Rough figures, taken from calculations and perturbed at random.

Evaluating the upper bound on the migration barrier (in all three dimensions) for Cu migration by the interstitial mechanism in ZrSiO4 (I41/amd, zircon-type, charge +1) with approximate r2SCAN meta-GGA gives about 2.12 eV.
In the approximate r2SCAN meta-GGA description of interstitial K ($\mathrm{K_{i}}$) diffusion in ZnO (q=+1), the upper bound on the migration barrier (in all three dimensions) is about 0.72 eV.
If you need the upper bound on the migration barrier (in all three dimensions) for Na migration by the interstitial mechanism in TiO2 (P42/mnm, rutile, charge +1), approximate r2SCAN meta-GGA gives 1.36 eV.
Approximate r2SCAN meta-GGA | In migration by the vacancy mechanism in Al2O3 (C2/m, θ-phase, on Al's site, paired with a vacancy of Al, charge -3) | upper bound on the migration barrier (within the (1 0 0) plane) | about 2.5 eV
